compound & space group & functional & electronic contribution to the polarizability [Å³ per formula unit] \\
\hline
orthorhombic GeO (germanium monoxide) & Pmn2$_{1}$, orthorhombic & ML-HSE06 & 4.47 \\
triclinic Al$_{4}$Ba$_{6}$O$_{18}$TeW & P$\bar{1}$, triclinic & ML-HSE06 & 44.0 \\
orthorhombic Al$_{4}$BaS$_{7}$ & Pmn2$_{1}$, orthorhombic & ML-HSE06 & 35.6 \\
trigonal CaGe$_{4}$O$_{9}$ & P321, trigonal & ML-r2SCAN & 17.6 \\
GaSiC3 & Pnma & ML-r2SCAN & 10.6 \\
monoclinic Ca$_{3}$P$_{4}$Si$_{2}$ & P2$_{1}$/c, monoclinic & ML-r2SCAN & 34.1 \\
triclinic Al$_{2}$MgSSe$_{3}$ & P1, triclinic & ML-r2SCAN and r2SCAN+rVV10 & 22.8 \\
orthorhombic LiMnO$_{4}$Pd & Imma, orthorhombic & ML-r2SCAN+U and HSE06 & 10.5 \\
triclinic TlBO$_{2}$ (thallium metaborate) & P$\bar{1}$, triclinic & ML-r2SCAN & 7.9 \\
hexagonal Rb$_{2}$S$_{2}$ (rubidium disulfide) & P$\bar{6}$2m, hexagonal & ML-HSE06 & 11.1 \\
triclinic In$_{2}$NiO$_{6}$Sn & P1, triclinic & ML-HSE06 & 14.8 \\
orthorhombic Cl$_{3}$La$_{5}$O$_{10}$Te$_{2}$ & Pmm2, orthorhombic & ML-HSE06 & 41.8 \\
orthorhombic Ca$_{2}$Na$_{2}$O$_{9}$Sn$_{3}$ & Amm2, orthorhombic & ML-HSE06 & 20.8 \\
tetragonal Ag$_{6}$NbS$_{8}$V & P$\bar{4}$m2, tetragonal & ML-r2SCAN and r2SCAN+rVV10 & 56.1 \\
monoclinic Ag$_{2}$Ga$_{2}$S$_{3}$Te & C2, monoclinic & ML-r2SCAN and r2SCAN+rVV10 & 30.0 \\
orthorhombic O$_{3}$RhV & Cmcm, orthorhombic & ML-HSE06 & 8.4 \\